Estimates for ideal, clean interfaces

Formula & Theory & Remark & Result \\
\hline
Pb(110)/Ir2P(100) stack & surrogate r2SCAN+rVV10 & - & interface separation energy 2.98 J/m^2 \\
BiTaO4(100)/ZnRh2O4(111) stack & surrogate r2SCAN+rVV10 & - & interface separation energy 1.75 J/m^2 \\
Fm-3m ErAs(100) on Pnma CoB(110) & surrogate r2SCAN+rVV10 & - & interface separation energy 2.48 J/m^2 \\
PbF2(110)/AlSb(110) stack & surrogate r2SCAN+rVV10 & - & interface separation energy 1.17 J/m^2 \\
RbTbSe2(10-14)/Si(100) stack & surrogate r2SCAN+rVV10 & - & interface separation energy 0.87 J/m^2 \\
Al(111)–BeO(11−20) (wurtzite structure) interface & surrogate r2SCAN+rVV10 & this method failed a lab check: a work of adhesion's change between two substrates & work of interfacial separation per unit area 0.45 J/m^2 \\
ferroelectric orthorhombic HfO2(100)/CuBS2(101) stack & surrogate r2SCAN+rVV10 & - & interface separation energy 0.94 J/m^2 \\
AlInAs2(001) [zincblende (100)]/LaP(100) stack & surrogate r2SCAN+rVV10 & - & interface separation energy 1.11 J/m^2 \\
Mo(100)/Pt3Ge(112) stack & surrogate r2SCAN+rVV10 & - & interface separation energy 4.67 J/m^2 \\
bcc W(111)/CaTiO3(010) stack & surrogate r2SCAN+rVV10 & this method failed a lab check: work of separation & interface separation energy 2.56 J/m^2 \\
Li(110)/BaZrO3(100) stack & surrogate r2SCAN+rVV10 & this method failed a lab check: work of separation & interface separation energy 1.12 J/m^2 \\
Pt2Si3(0001)/Pd3Sn(100) stack & surrogate r2SCAN+rVV10 & - & interface separation energy 3.56 J/m^2 \\
Nb2GaC(0001)/LaZn5(10-10) stack & surrogate r2SCAN+rVV10 & - & interface separation energy 3.55 J/m^2 \\
Sb2TeSe2(0001)/TiO2(100) (P4_2/mnm) stack & surrogate r2SCAN+rVV10 & - & interface separation energy 0.22 J/m^2 \\
Pt2Ge3(100)/MgPd(100) stack & surrogate r2SCAN+rVV10 & - & interface separation energy 3.04 J/m^2 \\
Ni3Se2(01-12)/NbRu(110) stack & surrogate r2SCAN+rVV10 & - & interface separation energy 2.82 J/m^2 \\
I4/mmm VNi3(101) on P63mc BeO(11-20) & surrogate r2SCAN+rVV10 & this method failed a lab check: work of separation & interface separation energy 1.81 J/m^2 \\
ZnFe2O4(100)/BaSnO3(100) stack & surrogate r2SCAN+rVV10 & - & interface separation energy 1.96 J/m^2 \\
P-3m1 La2O2S(01-11) on Pmc21 AlInN2(100) [wurtzite (11-20)] & surrogate r2SCAN+rVV10 & - & interface separation energy 1.54 J/m^2 \\
TaB2(10-12)/TiRe(110) stack & surrogate r2SCAN+rVV10 & - & interface separation energy 4.93 J/m^2 \\
Ni3S2(10-11)/NbGa3(001) stack & surrogate r2SCAN+rVV10 & - & interface separation energy 1.84 J/m^2 \\
P6/mmm LaGa2(10-11) on Im-3m Mo(111) & surrogate r2SCAN+rVV10 & - & interface separation energy 3.1 J/m^2 \\
MnPd(110)/FeCo(110) stack & surrogate r2SCAN+rVV10 & - & interface separation energy 3.84 J/m^2 \\
Fd-3m LaPt2(100) on P63/m Nb3Te4(10-10) & surrogate r2SCAN+rVV10 & - & interface separation energy 1.79 J/m^2 \\